ML estimates (not simulated directly).

Task: estimate the ML-r2SCAN+rVV10 with HSE06 band edges result for NaMgAs(101) [P4/nmm]/RbErS$_2$(0001) [R-3m] (remark: 4f levels left out).
Answer: band offset VBM(NaMgAs) − VBM(RbErS$_2$) 0.66 eV

Task: estimate the ML-HSE result for La$_4$Bi$_5$PN$_3$ (space group C2/m).
Answer: estimated energy band gap 0.00 eV

Q: What does ML-HSE06 + SOC give for In0.125Al0.4375Ga0.4375N/Mg0.1875Zn0.8125O on Al0.375Ga0.625N(0001) (remark: this method failed a lab check)?
A: The band offset VBM(In$_{0.125}$Al$_{0.4375}$Ga$_{0.4375}$N) − VBM(Mg$_{0.1875}$Zn$_{0.8125}$O) is -0.09 eV.

Task: estimate the ML-r2SCAN with HSE06 band edges result for Si$_\text{Zn}$ in Ag$_2$ZnSiO$_4$ (space group I-4) (remark: further charges may be stable).
Answer: (0/+) donor level above the valence band 2.04 eV

Task: estimate the ML-r2SCAN+rVV10 result for 1L MoSSe (Se side down) on a Mo(100) electrode.
Answer: unrelaxed interfacial cleavage energy 1.99 J/m²

Task: estimate the ML-r2SCAN+rVV10 result for amorphous Si$_{0.6}$Bi$_{0.18}$Zr$_{0.12}$B$_{0.1}$O$_{0.95}$N$_{0.61}$ (remark: a learned potential made the glass).
Answer: E$_{form}$ -2.02 eV/atom

Q: What does ML-r2SCAN+rVV10 with HSE06 band edges give for Zr(0001) [P6$_3$/mmc] on a GaSb(111)A [F-43m] substrate (remark: this method failed a lab check)?
A: The n-type SBH is 0.49 eV.

Q: What does ML-HSE give for Cs$_2$LiNpCl$_6$ (space group Fm-3m)?
A: The estimated energy band gap is 3.83 eV.